Approximate values from a learned model for known or invented materials (not calculations)

monoclinic Mg16Ca7GeSb16 (C2/m) was studied in ML-HSEsol, where its energy of formation equals -0.72 eV/atom.
Within ML-r²SCAN, rhombohedral Sc7Ba6 (R-3m) is found to have a bulk modulus of 18.4 GPa.
The (10-10) surface of GeN (P63/mmc) was studied in ML-r²SCAN, where its surface energy equals 1.43 J/m2.
Within ML-r2SCAN+rVV10, triclinic RhHg2KCl8 (P-1) is found to have an estimated band gap of 1.93 eV.
Within ML-r²SCAN, the rhombohedral ZrSnNb2P6O24(01-15) surface (R3) is found to have an ionization energy of 7.49 eV.
Within ML-r²SCAN, the (001) surface of La6Cu2Sn2Rh (Pmmn) is found to have a surface energy of 0.67 J/m2.
Au vacancy diffusion in monoclinic Pt5Au7 (C2/m) (path: the easiest) was studied in ML-r2SCAN on a learned potential's paths, where its migration barrier equals 0.83 eV.
Within ML-r²SCAN, monoclinic Rh19Pd3Cu2Fe12Ba4 (Cm) is found to have a shear modulus of 47.3 GPa.
rhombohedral LiBiSe2 (R-3m) was studied in ML-r2SCAN+rVV10, where its static permittivity equals 92.
Within ML-r2SCAN+rVV10, the CrHCl homobilayer (remark: this method failed a lab check) is found to have a work of separation of 0.255 J/m².
Within ML-r2SCAN+rVV10, monoclinic BiSc3Te2S4 (C2/c) is found to have a mean linear thermal expansion at 300 K of 11.2 ppm/K.
Within ML-GW (G0W0@r2SCAN), monoclinic C3N3Br3 (C2/c) is found to have an estimated band gap of 6.32 eV.